Every entry in this file is a machine-learned estimate of what the listed functional would return, not a calculated or measured result. Some random noise has been added.

Surrogate HSE06 predicts the pair binding energy for substitutional Cr on the La site immediately neighbouring one Zn atom in an interstitial position in La2O3 (remark: all defects neutral) to be 2.0 eV.
For Cl on the As sublattice directly beside N at an interstitial site in zinc-blende AlAs, the binding energy (drop in energy from two distant neutral defects to one neutral pair) expected from surrogate HSE06 is about 2.4 eV.
Density functional theory with surrogate r2SCAN puts the segregation energy per dopant atom for the Na_i defect at the boundary between Si(001) and a film of amorphous SiO1.22N0.52 (remark: an idealized interface; a learned potential made the glass) at -3.2 eV.
With the surrogate HSE06 functional, the pairwise binding energy for a pair of adjacent defects in quartz-type GeO2 comprising the Na_i defect and Cl substituting for O (remark: all defects neutral) works out to 0.6 eV.
Evaluating the trapping energy (energy released when the neutral cluster binds one more neutral interstitial) for silicon containing a single W interstitial attached to a monovacancy with two Al substituted in its first shell with surrogate HSE06 gives about 3.1 eV.
The value we adopt for the surrogate HSE06 defect-defect binding energy of a single Sn atom replacing Hf with the Mn_Hf substitutional defect as its nearest neighbour in polar orthorhombic HfO2 (remark: all defects neutral) is about 0.76 eV.
Result for the complex formed when one Zn atom in an interstitial position joins the GaV cluster in silicon (remark: all defects neutral), surrogate HSE06 level, interstitial trapping energy: 4.39 eV.
The surrogate HSE06 number for the interstitial binding energy (relative to the existing neutral cluster and a distant neutral interstitial, positive if bound) of Si containing a single Au interstitial attached to a dopant-vacancy complex of composition Se3V is 2.97 eV.
Surrogate HSE06 pair dissociation energy (energy needed to split the neutral pair into isolated neutral defects) for Pd occupying one W site and H at a site normally held by S in adjacent positions in the WS2 (P63/mmc) lattice: 1.61 eV.
Within the surrogate HSE06 approximation, the overall cluster binding energy (all species neutral, positive when more stable than the fully separated parts) for the dopant-decorated vacancy AsGeV in Si takes the value 2.4 eV.
Evaluating the neutral-pair binding energy (positive when the pair is more stable than its separate neutral parts) for SiC (P63mc) containing the Li interstitial and the Ni_Si substitutional defect as nearest neighbours with surrogate HSE06 gives about 3.16 eV.
